Rough figures, taken from calculations and perturbed at random.

The approximate HSE06 prediction for the association energy (Fermi level at the valence band maximum, positive = bound) of the N–Nb complex (N_S–Nb_W) in 2H-S2W is 0.2 eV.
For the La–Y complex (La_Zr–Y_Zr) in HfO4Zr (Pc, an ordered alloy) (remark: the host may rearrange around La_Zr–Y_Zr(+1); the host may rearrange around La_Zr(+1)), approximate HSE06 gives the association energy ((La_Zr–Y_Zr)[1+] formed from La_Zr[1+] + Y_Zr[0], positive = bound) as 0.99 eV.
The approximate r2SCAN association energy ((Mg_Zn–Vac_Zn)[0] formed from Mg_Zn[0] + Vac_Zn[0], positive = bound) for Mg on Zn's site next to a vacancy of Zn in wurtzite ZnO (P63mc) is about -0.2 eV.
The approximate HSE06 prediction for the association energy (Fermi level at the host's own trapped hole's level, positive = bound) of the Cl–vacancy complex (Cl_O–Vac_O) in monoclinic O2Zr (remark: Cl_O–v_O(+5) may not be converged; the host may rearrange around Cl_O(+3)) is about -0.37 eV.
For the association energy ((F_O–W_In)[3+] formed from F_O[1+] + W_In[2+], positive = bound) of F on O's site next to W on In's site in InGaZnO4 (P2/m, an ordered alloy), approximate HSE06 yields -0.66 eV.
Approximate PBE0 association energy ((Ca_Ga–Ti_Ga)[0] formed from Ca_Ga[1-] + Ti_Ga[1+], positive = bound) for the Ca–Ti complex (Ca_Ga–Ti_Ga) in β-Ga2O3 (C2/m): about 0.79 eV.
Evaluating the association energy (Fermi level in the middle of the gap, positive = bound) for an oxygen–tin divacancy (Vac_O–Vac_Sn) in rutile O2Sn (remark: the host may rearrange around v_O–v_Sn(+1); v_O–v_Sn can rearrange into a lower defect; v_Sn(0) can rearrange into a lower defect; the host may rearrange around v_Sn(0); v_Sn can rearrange into a lower defect) with approximate HSE06 gives about 2.71 eV.
For C on O's site next to Ge on Ga's site in β-Ga2O3 (C2/m) (remark: the host may rearrange around C_O–Ge_Ga(+7); C_O–Ge_Ga(+7) may not be converged; C_O(+5) may not be converged), we find the approximate HSE06 association energy ((C_O–Ge_Ga)[7+] formed from C_O[5+] + Ge_Ga[1+] + h⁺, positive = bound) to be -0.3 eV.
Checked the approximate HSE06 association energy (Fermi level in the middle of the gap, positive = bound) for the Ga–P complex (Ga_Cd–P_Te) in CdTe and got about 0.5 eV.
We consider the C–vacancy complex (C_B–Vac_B) in h-BN (remark: v_B can rearrange into a lower defect), for which the approximate HSE06 association energy (Fermi level at the valence band maximum, positive = bound) is about 0.1 eV.
The value we adopt for the approximate HSE06 association energy ((P_Si–Ti_Si)[3-] formed from P_Si[2-] + Ti_Si[1-], positive = bound) of P on Si's site next to Ti on Si's site in β-Si3N4 (P63/m) (remark: some electrons of P_Si–Ti_Si(-3) may be the host's own) is about -0.1 eV.
Note on the O–Ti complex (O_N–Ti_Al) in AlN: association energy ((O_N–Ti_Al)[1+] formed from O_N[1+] + Ti_Al[0], positive = bound) with approximate PBE0 is 0.6 eV.
Turning to As on Si's site next to N on O's site in alpha-quartz SiO2 (P3221) (remark: the host may rearrange around As_Si–N_O(-2)), the approximate PBE0 association energy ((As_Si–N_O)[2-] formed from As_Si[1-] + N_O[1-], positive = bound) amounts to about 0.0 eV.
Estimated association energy ((F_C–Vac_Si)[2+] formed from F_C[2+] + Vac_Si[0], positive = bound) for F on C's site next to a vacancy of Si in 4H-SiC (P63mc) (remark: v_Si can rearrange into a lower defect) (approximate r2SCAN): 3.66 eV.
